Surrogate-model predictions

At the estimated DFT-r2SCAN level, Pd migration by the interstitial mechanism in HfO2 (P21/c) (monoclinic, charge +2) shows a migration barrier of 3.73 eV.
According to ML-DFT-r2SCAN, vacancy-assisted diffusion of substitutional titanium on silicon sites in hexagonal SiC (P63mc) (4H, +2 charge state) has a migration barrier of 5.42 eV.
At the ML-DFT-r2SCAN level, tungsten interstitial migration in cubic copper oxide Cu2O (Pn-3m) (cuprite, +2 charge state) shows a migration barrier of 1.05 eV.
At the estimated DFT-r2SCAN level, germanium interstitial migration in orthorhombic yttrium fluoride YF3 (Pnma) (orthorhombic, +4 charge state) shows a migration barrier of 2.05 eV.
At the estimated DFT-r2SCAN level, antimony interstitial migration in trigonal GeO2 (P3121) (α-quartz, +5 charge state) shows a migration barrier of 1.68 eV.
At the ML-predicted DFT-HSE06 level, vacancy-assisted diffusion of substitutional lutetium on tin sites in tetragonal tin oxide SnO2 (P42/mnm) (rutile, -5 charge state) shows a migration barrier of 2.86 eV.
At the estimated DFT-r2SCAN level, arsenic interstitial migration in tetragonal ZrSiO4 (I41/amd) (zircon-type, +5 charge state) shows a migration barrier of 1.6 eV.
According to ML-estimated DFT-r2SCAN, germanium interstitial migration in rhombohedral lanthanum aluminum oxide LaAlO3 (R-3c) (rhombohedral, neutral) has a migration barrier of 1.12 eV.
According to estimated DFT-HSE06, vacancy-assisted diffusion of substitutional sulfur on tellurium sites in cubic cadmium telluride CdTe (F-43m) (zinc-blende, +2 charge state) has a migration barrier of 1.15 eV.
At the estimated DFT-HSE06 level, zirconium interstitial migration in cubic indium phosphide InP (F-43m) (zinc-blende, +2 charge state) shows a migration barrier of 1.56 eV.
According to ML-DFT-HSE06, H migration by the interstitial mechanism in TiO2 (I41/amd) (anatase, charge -1) has a migration barrier of 0.64 eV.
According to surrogate DFT-r2SCAN, aluminum interstitial migration in cubic yttrium oxide Y2O3 (Ia-3) (bixbyite, -1 charge state) has a migration barrier of 1.26 eV.